Estimates from a network trained on simulations for possibly hypothetical materials (not simulated directly):

Within ML-r²SCAN+rVV10, a dilute Si solute in C in P63/mmc is found to have a solution enthalpy referenced to the pure solute element of 4.62 eV.